an ML model of the study of a defect (r2SCAN, against HSE06's band edges, with one trapped carrier's self-interaction removed) gives Rb on Be's site in ZnBeIn4S8 (P21/c) (remark: further charges may be stable) a mid-gap defect formation energy in the most favourable chemical-potential limit of 2.8 eV.
ML-r2SCAN+U gives Y2VO5 (P212121) an effective mass of holes of 9 m₀.
ML-r2SCAN with HSE06 band edges predicts that IrSn2 on Si(111) (remark: this method failed a lab check) has an electron Schottky barrier of 0.7 eV.
ML-r²SCAN gives LiTaTeSe2 (R3m) an electronic dielectric constant of 15.
ML-r2SCAN+rVV10 gives Nb3B2 (111) on top of Cu2SiS3 (010) (remark: this method failed a lab check) an ideal work of separation (W_sep) of 2.7 J/m^2.
ML-r²SCAN predicts that Mg16Hf7TcO32 (C2/m) has a predicted electronic band gap of 2.3 eV.
ML-r²SCAN gives Mo9TiV13W20 (R-3m) a compression modulus of 273 GPa.
ML-r2SCAN+rVV10 with HSE06 band edges predicts that ScAl3 (100)/B6P (10-11) (remark: this method failed a lab check) has an electron Schottky barrier of 1.3 eV.
ML-r²SCAN predicts that CaCoRuSb2 (I-4m2) has a predicted electronic band gap of 0.0 eV.
ML-r2SCAN with HSE06 band edges predicts that a La2Sn5/Si (110) Schottky contact (remark: this method failed a lab check) has an electron Schottky barrier of 0.7 eV.
ML-r2SCAN+rVV10 gives TiO2 (100) (P42/mnm) on top of Cu2HgSiTe4 (001) (remark: this method failed a lab check) an ideal work of separation (W_sep) of 0.3 J/m^2.
ML-r²SCAN predicts that HfSbV (I4/mmm) has a formation energy of -0.5 eV/atom.